These calculated values have been blurred a little, so none is exact

* carbon (Fd-3m), Mn hopping between interstitial positions, diamond-cubic, charge state 0, unpaired electrons: 1: approximate DFT (r2SCAN) (remark: If the spin changes on the way, to 3 unpaired electrons, the barrier in r2SCAN could be as low as 1.38 eV; If the spin changes on the way, to 3 unpaired electrons, the barrier in HSE06 could be as low as 0.82 eV) three-dimensional migration energy 1.55 eV
* w-aluminum nitride, complex formed by a C-for-N substitution and an Al-site vacancy: approximate hybrid DFT (HSE06) (remark: C_N–v_Al(+2) can rearrange into a lower defect; C_N–v_Al(+2) may not be converged; C_N–v_Al can rearrange into a lower defect) (+2/-2) defect level below the bottom of the conduction band 3.34 eV
* 4H-silicon carbide, complex formed by a P-for-Si substitution and a C-site vacancy: approximate hybrid DFT (HSE06) (+2/+1) defect level above the top of the valence band 0.94 eV
* baddeleyite (zirconia), complex formed by a La-for-Zr substitution and a N-for-O substitution: approximate hybrid DFT (HSE06) E_bind for neutral defects (positive means attraction) 2.17 eV
* InGaZnO4 (P2/m), Li on Zn's site next to interstitial H, an ordered alloy: approximate hybrid DFT (HSE06) E_bind for Li(Zn) (q = 0) + H(i) (q = +1) -> (Li(Zn)-H(i)) (q = +1) (positive means attraction) 0.47 eV
* cubic gallium arsenide, complex formed by Ga on the As site and a Si-for-As substitution: approximate hybrid DFT (HSE06) (0/-1) defect level above the top of the valence band 0.37 eV
* HfO2 (Pca21), Ti on Hf's site next to interstitial H: approximate hybrid DFT (HSE06) E_bind for neutral defects (positive means attraction) 1.93 eV
* germanium dioxide (P42/mnm), H hopping between interstitial positions, rutile, charge state +1: approximate DFT (r2SCAN) migration barrier along [0 0 1] 0.81 eV
* beryllium oxide (P63mc), H hopping between interstitial positions, wurtzite, charge state +1: approximate DFT (r2SCAN) migration energy barrier E_m parallel to the (0 0 1) plane 0.62 eV
* cubic scandium oxide (Ia-3), complex formed by an Al-for-Sc substitution and an O-site vacancy: approximate hybrid DFT (HSE06) (0/-1) defect level above the top of the valence band 5.62 eV
* low quartz (silica), complex formed by an As-for-Si substitution and a native O interstitial: approximate hybrid DFT (HSE06) E_bind for neutral defects (positive means attraction) 2.58 eV
* β-silicon nitride, complex formed by an O-for-N substitution and an interstitial H atom: approximate hybrid DFT (HSE06) (remark: the host may rearrange around O_N–H_i(-4); some electrons of O_N–H_i(-4) may be the host's own; O_N–H_i(-4) may not be converged) (-2/-4) defect level above the top of the valence band 5.89 eV
* boron nitride (P63/mmc), Ta hopping between interstitial positions, hexagonal, charge state +2, unpaired electrons: 3: approximate hybrid DFT (HSE06) migration energy barrier E_m parallel to the (0 0 1) plane 1.88 eV
* ordered Hf0.5Zr0.5O2 (Pc), complex formed by a Ga-for-Hf substitution and a Ta-for-Hf substitution, compositionally ordered alloy: approximate hybrid DFT (HSE06) (remark: the host may rearrange around Ga_Hf–Ta_Hf(+2); the host may rearrange around Ga_Hf(+1)) E_bind for Fermi level at the host's own trapped hole's level (positive means attraction) -0.07 eV
* diamond cubic silicon (Fd-3m), complex formed by an interstitial O atom and an interstitial O atom: approximate hybrid DFT (HSE06) E_bind for O(i) (q = 0) + O(i) (q = 0) -> (O(i)-O(i)) (q = 0) (positive means attraction) 0.63 eV
* lanthanum oxide (P-3m1), Al hopping between interstitial positions, hexagonal, charge state +3: approximate DFT (r2SCAN) (remark: The lowest form distorts the whole of the smaller supercell, so paths through it had only the larger one's lighter search; The lowest form's or the saddle's largest moves, in the smaller cell and then in HSE06, add up to over 0.8 Å, so HSE06's value is less sure) migration energy barrier E_m parallel to the (0 0 1) plane 1.3 eV
* tetragonal rutile tin dioxide, complex formed by a Zn-for-Sn substitution and a Zn-for-Sn substitution: approximate hybrid DFT (HSE06) (remark: the host may rearrange around Zn_Sn–Zn_Sn(0); the host may rearrange around Zn_Sn–Zn_Sn(-1)) (0/-1) defect level below the bottom of the conduction band 1.46 eV
* wurtzite ZnO (P63mc), Si on Zn's site next to Sn on Zn's site: approximate hybrid DFT (HSE06) E_bind for E_F at the CBM (positive means attraction) 0.19 eV
* beta-gallium oxide (C2/m), complex formed by a Hf-for-Ga substitution and a native O interstitial: approximate hybrid DFT (HSE06) E_bind for Hf(Ga) (q = +1) + O(i) (q = 0) -> (Hf(Ga)-O(i)) (q = +1) (positive means attraction) 0.53 eV
* fluorite calcium fluoride, calcium divacancy: approximate hybrid DFT (HSE06) (remark: the host may rearrange around v_Ca–v_Ca(-2)) E_bind for V(Ca) (q = -1) + V(Ca) (q = -1) -> (V(Ca)-V(Ca)) (q = -2) (positive means attraction) 1.26 eV
* Co (P63/mmc), F migration by the interstitial mechanism, hcp: approximate DFT (r2SCAN) three-dimensional migration energy 0.14 eV
* rocksalt magnesium oxide, complex formed by an interstitial H atom and an interstitial H atom: approximate hybrid DFT (HSE06) E_bind for H(i) (q = -1) + H(i) (q = -1) -> (H(i)-H(i)) (q = -2) (positive means attraction) 0.29 eV
* HfSiO4 (I41/amd), La on Hf's site next to interstitial H: approximate hybrid DFT (HSE06) (+1/0) defect level above the top of the valence band 0.19 eV
* boron arsenide (F-43m), Mn hopping between interstitial positions, zinc-blende, charge state 0, unpaired electrons: 3: approximate hybrid DFT (HSE06) three-dimensional migration energy 2.02 eV
* LaAlO3 (R-3c), Pt migration by the interstitial mechanism, rhombohedral, charge +2: approximate DFT (r2SCAN) three-dimensional migration energy 4.61 eV
* WSe2 (P63/mmc), He migration by the interstitial mechanism, bulk 2H, charge 0: approximate hybrid DFT (HSE06) migration energy barrier E_m parallel to the (0 0 1) plane 1.18 eV
* tungsten disulfide (P63/mmc), Br hopping between interstitial positions, bulk 2H, charge state +1: approximate hybrid DFT (HSE06) migration energy barrier E_m parallel to the (0 0 1) plane 0.43 eV
* hexagonal gallium nitride, complex formed by a S-for-N substitution and a native N interstitial: approximate hybrid DFT (HSE06) E_bind for S(N) (q = +1) + N(i) (q = -1) -> (S(N)-N(i)) (q = 0) (positive means attraction) 0.73 eV
* cubic Y2O3 (Ia-3), N on O's site next to a vacancy of O: approximate hybrid DFT (HSE06) E_bind for N(O) (q = 0) + V(O) (q = +2) -> (N(O)-V(O)) (q = +2) (positive means attraction) 0.49 eV